{"compound": "CuPdF₄", "space_group": "C2/m", "method": "ML-r2SCAN meta-GGA", "modulus of rigidity (G) [GPa]": 20}